According to ML-r²SCAN, La2Ir2Cu in C2/c has a daylight through a 10 nm film of 21.9 %. According to ML-r²SCAN, Ba2AgPt3As4 in P-4m2 has a daylight through a 10 nm film of 49.7 %. At the ML-r²SCAN level, Pd3Zr4Au in P4/mmm shows a daylight through a 10 nm film of 45.5 %. At the ML-r²SCAN level, TcSi in Cmcm shows a daylight through a 10 nm film of 25.7 %. At the ML-r²SCAN level, ZrRhPd2 in I-4m2 shows a daylight through a 10 nm film of 14.3 %. At the ML-r2SCAN+rVV10 level, Nb2Te3 in P21/m shows a daylight through a 10 nm film of 31.9 %. At the ML-r²SCAN level, Ba3CrGa3Co in Cmme shows a daylight through a 10 nm film of 31.4 %. According to ML-r²SCAN, MgGa4Zr in P6/mmm has a daylight through a 10 nm film of 14.2 %.